Machine-learning estimates, not calculations

Crystal & Method & Remark & Work of separation [J/m²] \\
\hline
P6/mmm YSi2(10-11) on F-43m CuBr(111)A & estimated r²SCAN+rVV10 & this method failed a lab check: work of separation & 0.95 \\
film of orthorhombic PtGe(101) on hexagonal MnSb(10$\bar{1}$0) & estimated r²SCAN+rVV10 & - & 1.69 \\
film of cubic Ir(110) on double perovskite Ca$_{3}$WO$_{6}$(10$\bar{1}$) & estimated r²SCAN+rVV10 & this method failed a lab check: work of separation & 1.87 \\
film of rhombohedral LiRhO$_{2}$(0001) on cubic K$_{2}$Se(110) & estimated r²SCAN+rVV10 & - & 0.95 \\
film of hexagonal Tb(10$\bar{1}$1) on cubic LiZn(110) & estimated r²SCAN+rVV10 & - & 1.86 \\
film of pyrite-type PtAs$_{2}$(110) on orthorhombic SrZrO$_{3}$(001) & estimated r²SCAN+rVV10 & - & 1.24 \\
film of hexagonal Ta$_{3}$AlC$_{2}$(0001) on orthorhombic CaTiO$_{3}$(100) & estimated r²SCAN+rVV10 & this method failed a lab check: work of separation & 2.58 \\
film of tetragonal Nb$_{5}$Si$_{3}$(110) on body-centered cubic Na(110) & estimated r²SCAN+rVV10 & - & 1.37 \\
film of cubic CoSi$_{2}$(111) on B1 KF(100) & estimated r²SCAN+rVV10 & this method failed a lab check: work of separation & 0.43 \\
film of orthorhombic Ir$_{2}$Si(100) on cubic Co$_{2}$MnGa(110) & estimated r²SCAN+rVV10 & - & 4.13 \\
Pb(001) on Li3PO4(010) (lithiophosphate structure) & estimated r²SCAN+rVV10 & this method failed a lab check: a work of adhesion's change between two substrates & 0.32 \\
Ag(001) on Ta3N5(110) (pseudobrookite structure) & estimated r²SCAN+rVV10 & this method failed its lab check & 1.1 \\
Fm-3m Yb(111) on P63/mmc LiNbO2(0001) & estimated r²SCAN+rVV10 & this method failed a lab check: work of separation & 0.97 \\
film of tetragonal Ti$_{5}$Se$_{4}$(110) on orthorhombic Sr$_{2}$Si(100) & estimated r²SCAN+rVV10 & this method failed a lab check: work of separation & 0.87 \\
film of hexagonal FeSn(0001) on orthorhombic Ag$_{2}$O$_{3}$(010) & estimated r²SCAN+rVV10 & this method failed a lab check: work of separation & 6.49 \\
film of tetragonal MnGa(001) on monoclinic Pt$_{3}$Si(10$\bar{1}$) & estimated r²SCAN+rVV10 & - & 3.81 \\